Surrogate-model predictions

Q: What does ML-predicted HSE06 give for a nearest-neighbor pair of a F atom at an interstitial site and P replacing a Ga atom in wurtzite GaN (P63mc) (remark: shallow levels aren't counted)?
A: The transition level above valence band (+1/-1) is 3.17 eV.

Q: What does ML-predicted HSE06 give for Be on the Ga sublattice directly beside O occupying one P site in zinc-blende GaP (F-43m) (remark: shallow levels aren't counted)?
A: The location of ε(0/-2) above the valence band edge is 1.87 eV.

Q: What does ML-estimated HSE06 give for one Ta atom in place of a host Zn atom next to Mg substituting for Zn in wurtzite ZnO (remark: shallow levels aren't counted)?
A: The (+2/+1) level measured from the valence band maximum is 2.19 eV.

Q: What does estimated HSE06 give for an extra, interstitial N atom beside In substituting for Zr in baddeleyite (ZrO2) (remark: shallow levels aren't counted)?
A: The +2/+1 level, VBM-referenced is 1.33 eV.